Machine-learning estimates, not calculations

HfZrO4 (Pc), Ga substituting for Hf in the first coordination shell of Sc at a site normally held by Hf, an ordered alloy by ML-HSE06 (remark: shallow levels aren't counted) → transition level above valence band (-2/-4) 5.41 eV
wurtzite GaN, Na_Ga substitutional defect with P on the N sublattice as its nearest neighbour by estimated HSE06 (remark: shallow levels aren't counted) → -1/-2 ionization level above the VBM 1.87 eV
β-Ga2O3, interstitial Cu next to interstitial Li by ML-HSE06 (remark: shallow levels aren't counted) → transition level above valence band (+3/+2) 1.48 eV
α-quartz SiO2, nearest-neighbour pair of Ba occupying one Si site and Zr occupying one Si site by surrogate HSE06 (remark: shallow levels aren't counted) → (+1/0) level measured from the valence band maximum 1.07 eV